Rough figures, taken from calculations and perturbed at random.

[approximate HSE06+SOC] The hole barrier from GaAs into AlAs0.625P0.0625Sb0.3125 for the GaAs/AlAs0.625P0.0625Sb0.3125 heterojunction, strained to GaAs (001) is 0.0 eV.
The hole barrier from In0.25Al0.0625Ga0.6875Sb into GaSb that approximate HSE06+SOC assigns to the In0.25Al0.0625Ga0.6875Sb/GaSb heterojunction, strained to GaSb (001) is 0.21 eV.
Applied to GaAs/In0.0625Al0.1875Ga0.75As on GaAs(001), approximate HSE06+SOC gives the hole barrier from GaAs into In0.0625Al0.1875Ga0.75As as about 0.14 eV.
The approximate HSE06+SOC functional places the hole barrier from Al0.9375Ga0.0625As0.1875P0.8125 into Al0.5625Ga0.4375P for Al0.9375Ga0.0625As0.1875P0.8125/Al0.5625Ga0.4375P on GaP(001) at about 0.2 eV.
Within the approximate HSE06+SOC approximation, the hole barrier from In0.625Al0.375As0.6875Sb0.3125 into In0.875Ga0.125As0.8125Sb0.1875 for the In0.625Al0.375As0.6875Sb0.3125/In0.875Ga0.125As0.8125Sb0.1875 heterojunction, strained to InAs (001) takes the value about -0.1 eV.
We consider the CdS0.9375Se0.0625/In0.25Al0.75As heterojunction, strained to MgS0.8125Te0.1875 (110), for which the approximate HSE06+SOC hole barrier from CdS0.9375Se0.0625 into In0.25Al0.75As is about -1.10 eV.
With approximate HSE06+SOC, the hole barrier from Al0.5Ga0.5P into Al0.8125Ga0.1875P for Al0.5Ga0.5P/Al0.8125Ga0.1875P on GaP(001) is 0.16 eV.
The predicted hole barrier from In0.125Al0.875As0.625Sb0.375 into In0.625Al0.125Ga0.25As for In0.125Al0.875As0.625Sb0.375/In0.625Al0.125Ga0.25As on InP(001), using approximate HSE06+SOC, is about 0.1 eV.
For In0.3125Al0.25Ga0.4375As0.25P0.75/In0.5Ga0.5P on GaAs(110), the approximate HSE06+SOC hole barrier from In0.3125Al0.25Ga0.4375As0.25P0.75 into In0.5Ga0.5P is 0.1 eV.
Checked the approximate HSE06+SOC hole barrier from Al0.5Ga0.5N into In0.0625Al0.375Ga0.5625N for the Al0.5Ga0.5N/In0.0625Al0.375Ga0.5625N heterojunction, strained to GaN (0001) (remark: this method failed a lab check: barrier for holes) and got about 0.04 eV.
As for In0.1875Ga0.8125N/In0.0625Ga0.9375N on GaN(0001) (remark: this method failed a lab check: barrier for holes), the hole barrier from In0.1875Ga0.8125N into In0.0625Ga0.9375N with approximate HSE06+SOC comes out at about 0.28 eV.
The short answer is that the approximate HSE06+SOC hole barrier from In0.8125Ga0.1875As into In0.3125Ga0.6875As for the In0.8125Ga0.1875As/In0.3125Ga0.6875As heterojunction, strained to AlAs0.5625Sb0.4375 (001) is about -0.01 eV.
